Estimates, from a fitted model

# ML-estimated formation enthalpy per atom [eV/atom]; ML-estimated melting temperature [K]; ML-estimated thermal conductivity [W/(cm K)]
Na3CaCo3F14: -2.72, 970, 0.0211
Si₂N₃O: -1.34, 1600, 0.331
Pr₂Ga₁₇: -0.32, 810, 0.192
ZrAg₂O₃: -1.91, 1500, 0.0154
CaSiC₂O₅: -2.26, 1000, 0.0335
Ge₅Rh₄ (P4̄c2): -0.49, 1400, 0.097
Zr₃Si: -0.63, 2100, 0.066
Eu₂Ge₂O₇ (Fd3̄m): -2.74, 1800, 0.0497